Machine-learning estimates, not calculations

ordered zinc-blende Si0.5Ge0.5, Co diffusing interstitially, +3 charge state
functional: estimated r²SCAN
migration barrier: 0.92 eV

LiTaO3 [R3c], Sb migration by the interstitial mechanism, rhombohedral, charge -1
functional: ML-predicted r²SCAN
migration barrier: 0.78 eV

NiSi [Pnma], Cu migration by the vacancy mechanism, orthorhombic, on Si's site, paired with a vacancy of Si
functional: ML-predicted r²SCAN
migration barrier: 1.66 eV

Rh [Fm-3m], Cr migration by the vacancy mechanism, fcc, on Rh's site, paired with a vacancy of Rh
functional: surrogate r²SCAN
migration barrier: 1.73 eV

4H-SiC, Bi–vacancy pair moving on the C sublattice, -1 charge state
functional: ML-r²SCAN
migration barrier: 4.9 eV

Ni, Se–vacancy pair moving on the Ni sublattice
functional: surrogate r²SCAN
migration barrier: 1.28 eV

GaP, Ta diffusing interstitially, +2 charge state
functional: ML-r²SCAN
migration barrier: 1.81 eV

α-quartz SiO2, Cr diffusing interstitially, +3 charge state
functional: estimated r²SCAN
migration barrier: 0.48 eV

CdTe, In diffusing interstitially, +1 charge state
functional: ML-estimated r²SCAN
migration barrier: 0.88 eV

Ge, Ga diffusing interstitially, -1 charge state
functional: estimated r²SCAN
migration barrier: 0.82 eV

Si, Mn diffusing interstitially, +2 charge state
functional: ML-HSE
migration barrier: 0.73 eV

Al2O3 [R-3c], Br migration by the vacancy mechanism, corundum, on O's site, paired with a vacancy of O, charge +1
functional: ML-estimated r²SCAN
migration barrier: 4.61 eV

ZrO2 [P42/nmc], vanadium migration by the interstitial mechanism, tetragonal, charge +3
functional: ML-r²SCAN
migration barrier: 2.12 eV

YF3 [Pnma], Ga migration by the vacancy mechanism, orthorhombic, on F's site, paired with a vacancy of F, charge -1
functional: ML-predicted r²SCAN
migration barrier: 1.63 eV

wurtzite BeO, As–vacancy pair moving on the O sublattice, +3 charge state
functional: ML-predicted r²SCAN
migration barrier: 3.01 eV

rutile SnO2, C–vacancy pair moving on the Sn sublattice, -4 charge state
functional: estimated r²SCAN
migration barrier: 2.46 eV

bixbyite Sc2O3, Hf diffusing interstitially, neutral
functional: surrogate r²SCAN
migration barrier: 2.06 eV

diamond-cubic C, Cd diffusing interstitially, +2 charge state
functional: surrogate HSE
migration barrier: 2.34 eV

fluorite-type NiSi2, Zn–vacancy pair moving on the Si sublattice
functional: ML-predicted r²SCAN
migration barrier: 1.76 eV

rutile GeO2, Pd diffusing interstitially, +2 charge state
functional: surrogate HSE
migration barrier: 1.05 eV

AlAs, Au diffusing interstitially, -1 charge state
functional: estimated r²SCAN
migration barrier: 0.72 eV

β-Ga2O3, Cr diffusing interstitially, +4 charge state
functional: surrogate r²SCAN
migration barrier: 1.12 eV

anatase TiO2, Ta diffusing interstitially, +2 charge state
functional: surrogate r²SCAN
migration barrier: 1.74 eV

W, K–vacancy pair moving on the W sublattice
functional: surrogate r²SCAN
migration barrier: 2.18 eV

bixbyite In2O3, Sb diffusing interstitially, -1 charge state
functional: ML-predicted r²SCAN
migration barrier: 1.46 eV

monoclinic HfO2, Bi diffusing interstitially, +1 charge state
functional: ML-r²SCAN
migration barrier: 2.07 eV

LaAlO3 [R-3c], Fe migration by the interstitial mechanism, rhombohedral, charge +2
functional: ML-HSE
migration barrier: 2.03 eV

GaAs [F-43m], W migration by the interstitial mechanism, zinc-blende, charge +1
functional: ML-r²SCAN
migration barrier: 1.11 eV

rock-salt TaC, Te–vacancy pair moving on the Ta sublattice
functional: ML-predicted r²SCAN
migration barrier: 4.91 eV

cuprite Cu2O, Ag diffusing interstitially, +1 charge state
functional: ML-r²SCAN
migration barrier: 0.42 eV

bixbyite Y2O3, As diffusing interstitially, +1 charge state
functional: estimated HSE
migration barrier: 1.25 eV

tetragonal SnO, S diffusing interstitially, neutral
functional: surrogate r²SCAN
migration barrier: 0.84 eV